Estimates, from a fitted model

For each compound: ML-estimated bulk modulus K [GPa]; ML-estimated thermal conductivity [W/m·K]; ML-estimated linear thermal expansion coefficient [10⁻⁶/K]; ML-estimated volume per atom [Å³ per atom]
Dy2MgSn2Bi2O11 = 130, 1.4, 8.4, 13.3
Co0.03La4Ni2.97O9.78 [Fmmm] = 150, 2.6, 13.1, 12.3
MnTeS3 = 35, 1.7, 17.0, 23
ordered Cd0.5Hg0.5 = 41, 51, 34.4, 22
Eu2PAlRh = 67, 2.9, 14.2, 23
Y8Zr5Ge14 = 90, 12, 10.7, 21
Cr2C = 240, 10, 10.1, 9.6
KEuZrTe2Se2 = 29, 0.77, 17.4, 31
MnGe(OH)6 = 64, 2.2, 15.3, 8.6
AsCePt = 100, 2.1, 12.6, 22
MnZrSe3 [R-3] = 44, 1.8, 11.5, 24
BaCo5As5 = 100, 6.8, 12.6, 16.4
SiC1.017P0.0045Ge0.0105 = 220, 180, 2.4, 10.4
MoI2O8 = 33, 1.3, 23.9, 14.9
Rb3CeAs3Se2S8 = 17, 0.72, 23.9, 29
Ca3NbFe3Si2O14 = 110, 1.9, 8.1, 12.4
Na0.2K1.8WO4 [C2/m] = 30, 1.4, 30.4, 17.9
SnAs2O7 = 66, 8, 5.0, 13.6
Ta2NbSe = 150, 10, 8.2, 17.7
In0.2695Ga0.2695Nb3Te4 = 73, 1.4, 11.6, 25
NaNi0.9Co0.1O2 = 120, 5.7, 13.0, 10.1
VS3 = 43, 3.8, 13.8, 17.8
NiAg = 130, 80, 15.3, 13.9
Ce3W8O22 = 160, 4.0, 6.8, 12.4